Ir (111)/YF3 (111) interface by ML-r²SCAN+rVV10 (remark: this method failed a lab check) → ideal work of separation 0.63 J m⁻²
CaAlO(BO3) [Ccc2, orthorhombic], O self-interstitial (O_i) by ML-hybrid DFT (HSE06) (remark: further charges may be stable) → (+1/0) CTL above the VBM 1.20 eV
Sc2Ga11Si15Mo6W3 [P1, triclinic] by ML-DFT (r2SCAN) → free-carrier plasma frequency 1.83 eV
a-Al0.64Ti0.36O0.893N0.525 by an ML model of a learned potential → mass per unit volume 3.61 g cm⁻³
GaB4As5 [I-4, tetragonal], B vacancy (VB) by ML-hybrid DFT (HSE06) (remark: further charges may be stable) → (+1/0) CTL above the VBM 0.26 eV
CaNbAs [I41md], As and Nb on each other's sites, charge: 0 by ML-DFT (r2SCAN) → antisite pair formation energy (nearby sites) 2.96 eV
a-Sb22Se58Te20 by ML-r²SCAN+rVV10 (remark: a learned potential made the glass) → formation energy per atom (E_form) -0.05 eV per atom
Ta (100) (Im-3m)/TbTe (100) (Fm-3m) interface by ML-r²SCAN+rVV10 (remark: this method failed a lab check) → ideal work of separation 1.95 J m⁻²
LuMg (110) (Pm-3m)/BaTiO3 (100) (P4mm) interface by ML-r²SCAN+rVV10 (remark: this method failed a lab check) → ideal work of separation 2.81 J m⁻²
In3TaTe4 [Pnma, orthorhombic] by ML-r²SCAN+rVV10 → ΔHf -0.28 eV per atom
CuSnGeO5 [Immm] by ML-DFT (r2SCAN) → static relative permittivity 10.2
Ca7Sc2O10 [C2/m, monoclinic], (132) face, from the bulk band edges by ML-hybrid DFT (HSE06) → ionization energy 5.23 eV